* monoclinic As8Pb [Cm]: ML-DFT (r2SCAN) B0 26 GPa